Estimated by a model fitted to DFT

cubic gallium arsenide, selenium replacing arsenic paired with an interstitial carbon atom (Se_As–C_i); surrogate HSE06; binding energy (positive if bound) for Se_As^+ + C_i^- -> (Se_As–C_i)^0 0.66 eV
cubic indium oxide, barium replacing indium paired with nitrogen replacing oxygen (Ba_In–N_O); ML-predicted HSE06 (remark: shallow levels aren't counted); triple donor level (3+/2+) above E_v 1.27 eV
h-BN in P63/mmc, Sr on B's site next to a vacancy of N; surrogate HSE06; binding energy (positive if bound) for E_F = E_v + E_g/2 5.29 eV
beta-silicon nitride, lutetium replacing silicon paired with rhenium replacing silicon (Lu_Si–Re_Si); ML-predicted HSE06 (remark: shallow levels aren't counted); double acceptor level (−/2−) above E_v 4.63 eV
anatase (titanium dioxide), iron replacing titanium paired with a vacant oxygen site (Fe_Ti–Va_O); estimated HSE06; binding energy (positive if bound) for neutral defects 3.12 eV
BeO in P63mc, Zr migration by the vacancy mechanism, wurtzite, on Be's site, paired with a vacancy of Be, charge 0; ML-predicted r2SCAN; migration barrier 2.43 eV
C in Fd-3m, Pd on C's site next to interstitial F; estimated HSE06; binding energy (positive if bound) for neutral defects 3.63 eV
cubic scandium oxide, boron replacing scandium paired with a vacant scandium site (B_Sc–Va_Sc); ML-estimated HSE06; binding energy (positive if bound) for B_Sc^0 + Va_Sc^0 -> (B_Sc–Va_Sc)^0 1.01 eV
fluorite calcium fluoride, boron replacing calcium paired with an interstitial chlorine atom (B_Ca–Cl_i); ML-predicted HSE06; binding energy (positive if bound) for B_Ca^- + Cl_i^- -> (B_Ca–Cl_i)^2- 1.01 eV
diamond cubic silicon, fluorine substitutional paired with a tellurium substitutional (F_Si–Te_Si); ML-HSE06 (remark: shallow levels aren't counted); donor level (+/0) above E_v 0.91 eV
HfZrO4 (HZO) in Pc, #7, copper replacing hafnium paired with a vacant hafnium site (Cu_Hf–Va_Hf), ordered alloy structure; ML-predicted HSE06 (remark: shallow levels aren't counted); transition level (4−/5−) above E_v 2.3 eV
zinc-blende ZnS in F-43m, In on Zn's site next to Mo on Zn's site; surrogate HSE06 (remark: shallow levels aren't counted); triple donor level (3+/2+) above E_v 0.65 eV
Y2O3 in Ia-3, P migration by the interstitial mechanism, bixbyite, charge +5; ML-predicted HSE06; migration barrier 2.58 eV
α-Al2O3 in R-3c, Ti on Al's site next to interstitial C; ML-predicted HSE06 (remark: shallow levels aren't counted); triple acceptor level (2−/3−) below E_c 0.75 eV
rhombohedral yttrium oxyfluoride, Va_Y-mediated Fe_Y diffusion, q=-4; ML-r2SCAN; migration barrier 2.76 eV
sinoite (disilicon dinitride oxide), silver replacing silicon paired with gallium replacing silicon (Ag_Si–Ga_Si); ML-estimated HSE06; binding energy (positive if bound) for neutral defects 0.71 eV
Cu2O in Pn-3m, Fe on Cu's site next to Sc on Cu's site; ML-predicted HSE06; binding energy (positive if bound) for neutral defects 0.36 eV
germanium-I, phosphorus substitutional paired with an interstitial chlorine atom (P_Ge–Cl_i); estimated HSE06 (remark: shallow levels aren't counted); donor level (+/0) above E_v 0.38 eV
wurtzite aluminum nitride, carbon replacing aluminum paired with gallium replacing aluminum (C_Al–Ga_Al); ML-predicted HSE06; binding energy (positive if bound) for n-type limit, E_F = E_c 0.24 eV
monoclinic hafnium oxide, arsenic replacing oxygen paired with lutetium replacing hafnium (As_O–Lu_Hf); ML-estimated HSE06 (remark: shallow levels aren't counted); transition level (4+/2+) above E_v 1.94 eV
rocksalt magnesium oxide, Va_Mg-mediated Sr_Mg diffusion, q=-2; ML-estimated HSE06; migration barrier 2.45 eV
InGaZnO4 (IGZO) in P2/m, #10, tin replacing gallium paired with an interstitial manganese atom (Sn_Ga–Mn_i), ordered alloy structure; surrogate HSE06; binding energy (positive if bound) for Sn_Ga^+ + Mn_i^3+ -> (Sn_Ga–Mn_i)^4+ -1.45 eV
3C-silicon carbide, diffusion of interstitial magnesium, q=+2; ML-estimated r2SCAN; migration barrier 2.53 eV
zircon-type hafnium silicate, arsenic replacing oxygen paired with an interstitial nitrogen atom (As_O–N_i); surrogate HSE06 (remark: shallow levels aren't counted); transition level (7+/4+) above E_v 0.09 eV